Machine-learning estimates for possibly hypothetical materials (not first-principles results)

1. LiInAlSi2As5 in P2_1, (10-1) surface plane: ML-r²SCAN surface energy per unit area 0.62 J m-2
2. P63/mmc Re(0001) on P41212 SiO2(100), fit 4: ML-r²SCAN+rVV10 with HSE06 band edges (remark: this method failed a lab check) φ_Bn 3.36 eV
3. R-3m CaCN2(11-20) on Pnma MoO3(100): ML-r²SCAN+rVV10 with HSE06 band edges hole barrier from CaCN2 into MoO3 2.66 eV
4. Ba3ScInSb4 in Pnnm: ML-HSE06 predicted energy gap 0.91 eV
5. Hg2CdTeS2 in Cmc21: ML-r²SCAN+rVV10 (remark: without LO-TO splitting) highest-frequency Γ mode without LO–TO splitting 280 1/cm
6. MgGa2NiB2O8 in Pmc2_1: ML-r²SCAN effective mass of holes 8.4 m_0
7. FeNi3 on a BeTe (001) substrate: ML-r²SCAN interface energy 1.86 J m-2
8. Rh (001)/WC-terminated ζ-Fe2N-type W2C (110) interface: ML-r²SCAN+rVV10 (remark: this method failed a lab check) interfacial cleavage energy 5.12 J m-2
9. amorphous Zr0.8Ga0.2O1.9/SiGe heterojunction: ML-r²SCAN with hybrid band edges (remark: a learned potential made the glass; this method failed a lab check) electron barrier from SiGe into Zr0.8Ga0.2O1.9 1.50 eV
10. Hg2RuCl6 in P-31m: ML-r²SCAN+rVV10 E_f -0.73 eV per atom
11. Au in Al at 500 K: ML-r²SCAN ΔG_seg (bulk → GB) -0.45 eV
12. LaAlSi3O9 in R-3: ML-r²SCAN ε_∞ (r2SCAN) 3.09
13. La2CoTiS5 in R-3m: ML-r²SCAN+rVV10 G 40.2 GPa
14. non-crystalline SiBCN (atomic ratio Si:B:C:N = 75:8:9:8, 2.855 g/cm3): ML-r²SCAN+rVV10 (remark: a learned potential made the glass) Young's modulus E 176 GPa
15. LaMgCuSi2 in I-4m2, (116) surface: ML-r²SCAN work function φ 3.67 eV
16. P6422 TaSi2(10-10) on C2/c Bi2Se3O10(100): ML-r²SCAN+rVV10 with HSE06 band edges (remark: this method failed a lab check) φ_Bn 1.38 eV